- Zn3S2O6F2 (C2/m): ML-r2SCAN+rVV10 hole effective mass 2.7 mₑ
- RhMoAgSeO8 (P-3m1): ML-r2SCAN hole effective mass 3 mₑ
- C8H9FN6O (P-1): ML-r2SCAN+rVV10 hole effective mass 8 mₑ
- In2As2O7 (P3): ML-r2SCAN hole effective mass 4 mₑ
- Y3Hg3O4F7 (P-4): ML-r2SCAN hole effective mass 6 mₑ
- Mg3Bi2Te6 (R-3m): ML-HSE06 with spin–orbit coupling hole effective mass 0.4 mₑ
- MoZr2O7 (P4/mbm): ML-r2SCAN+rVV10 hole effective mass 2.4 mₑ
- Ni3CuGaP8Se24 (Pm): ML-r2SCAN+rVV10 hole effective mass 3.0 mₑ
- Y2Mn2Te5 (Immm): ML-r2SCAN+rVV10 hole effective mass 0.5 mₑ
- BiInRh2Zr2 (I-42d): ML-r2SCAN hole effective mass 0.8 mₑ
- RbAs4O6I (P6/mmm): ML-r2SCAN+rVV10 hole effective mass 0.9 mₑ
- SnSr2Rb4As4 (I4_1/amd): ML-r2SCAN+rVV10 hole effective mass 1.9 mₑ
- PdCuSi2O6 (Pmna): ML-r2SCAN+U hole effective mass 8 mₑ
- NaNO3 (R-3): ML-r2SCAN hole effective mass 11 mₑ
- SnAs2O6 (R3): ML-r2SCAN hole effective mass 1.8 mₑ
- Rb3SbS4 (Pnma): ML-r2SCAN+rVV10 hole effective mass 4 mₑ
- Rb2H15C18N19O7 (P2_1/m): ML-r2SCAN hole effective mass 14 mₑ
- Si10H4S4 (C2221): ML-r2SCAN+rVV10 hole effective mass 0.8 mₑ
- ThRb2Cl8 (C2/m): ML-r2SCAN+rVV10 hole effective mass 5 mₑ
- In5P3Te3 (P222_1): ML-r2SCAN+rVV10 hole effective mass 0.6 mₑ
- C5H7Sn3 (P2_12_12_1): ML-r2SCAN+rVV10 hole effective mass 2.7 mₑ
- Zn2AlMgY3S9 (P6_3): ML-r2SCAN hole effective mass 1.3 mₑ
- Na3Mg6ScP6O24 (R-3c): ML-r2SCAN hole effective mass 6 mₑ
- YZr4Ga3O14 (P-31m): ML-r2SCAN hole effective mass 2.1 mₑ
- CuBr2 (P4_2/nmc): ML-r2SCAN+rVV10 hole effective mass 2.2 mₑ
- Hf4BeSr23O32 (Cm): ML-r2SCAN hole effective mass 7 mₑ
- SrBaKSbSe6S4 (P2_1/m): ML-r2SCAN+rVV10 hole effective mass 1.4 mₑ
- MgTl2SiSe4 (I-42m): ML-r2SCAN+rVV10 hole effective mass 0.6 mₑ
- Li2C2O2Br8·4H2O (P-1): ML-r2SCAN+rVV10 hole effective mass 3.1 mₑ
- In2GeBr8 (C2/m): ML-r2SCAN+rVV10 hole effective mass 2.2 mₑ
- CoTlSbF6 (P3): ML-r2SCAN+U hole effective mass 10 mₑ
- LuAgY2Te5 (P222_1): ML-r2SCAN+rVV10 hole effective mass 0.5 mₑ